These calculated values have been blurred a little, so none is exact.

The value we adopt for the approximate DFT-HSE06 segregation energy relative to bulk silicon of C_Ge or C_Si at the Si0.75Ge0.25/Si(001) interface (1.69 x 10^14 cm^-2) (remark: the alloy is an ordered stand-in) is 0.0 eV.
In this work, the segregation energy from bulk Si0.75Ge0.25 for Br as an interstitial at the interface of Si0.75Ge0.25 on Si(001) (1.69×10¹⁴ per cm²) (remark: the alloy is an ordered stand-in) at the approximate DFT-HSE06 level is 0.02 eV.
For Al in place of Ga or In at the interface of In0.5Ga0.5P on GaAs(001) (1.56×10¹⁴ per cm²), approximate DFT-r2SCAN gives the segregation energy from bulk GaAs as about -0.05 eV.
Applied to substitutional C on the N site at the AlN/GaN(0001) interface (2.85 x 10^14 cm^-2), approximate DFT-HSE06 gives the segregation energy from bulk AlN as -0.9 eV.
The approximate DFT-r2SCAN data give the segregation energy from bulk In0.5Ga0.5P for a substitutional Mg impurity (Ga or In site) at the In0.5Ga0.5P/GaAs(001) interface (1.56 x 10^14 cm^-2) as -0.09 eV.
